This document contains no calculations or measurements, only machine-learned estimates of what each named method would give. Some random noise has been added.

For the relaxed separation work of the W(110)/B-ended CuAl2-type Mo2B(001) junction incorporating P at 0.56 monolayer coverage (remark: not checked against measurements), ML-estimated r2SCAN yields 1.8 J/m².
Turning to the Ni(111)/AlN(10-10) (wurtzite structure) interface with H at an areal density of 9.7 nm^-2 (remark: not checked against measurements), the ML-estimated r2SCAN interfacial work of separation (both surfaces relaxed, impurity retained by the one that binds it more strongly) amounts to 1.3 J/m².
Density functional theory with ML-estimated r2SCAN+rVV10 puts the relaxed work of separation (cost per unit area of detaching the film, with the impurity on the more favourable face) for Cr(110) on TiB(101) (FeB structure) with 2/3 ML of H trapped beneath the film (remark: this method has passed no lab check, and failed one on pairs that react) at 2.3 J/m².
The ML-estimated r2SCAN number for the work of separation after relaxation of an interface holding 7.5 atoms of C per square nanometre between Nb(110) and rock salt-type HfN(110) (remark: not checked against measurements) is about 3.0 J/m².
